Estimated by a model fitted to DFT

[surrogate r²SCAN+rVV10] P4₂/mnm tin dioxide (110)/R3̄m RbHoS₂(112̄0): ideal work of separation = 1 J/m2
[surrogate r²SCAN+rVV10] Pbam Y₄C₅(110)/P4₂/mmc platinum(II) sulfide (101) (remark: this method failed a lab check: work of separation): ideal work of separation = 2.2 J/m2